Output of a DFT surrogate (not simulated directly):

ML-r²SCAN gives Ca2Gd2O5 (P63/mmc) a hole effective mass of 1.8 mₑ.
ML-r²SCAN predicts that orthorhombic NiGaZn₄ (No. 47) has a plasma energy of 6.7 eV.
ML-r²SCAN gives trigonal Ca₄Sn₃Au₂ (No. 164) an E_f of -0.8 eV atom⁻¹.
ML-r2SCAN+rVV10 predicts that a-Ge₂₃S₆₂Sb₁₅ (remark: a learned potential made the glass) has a Young's modulus of 19 GPa.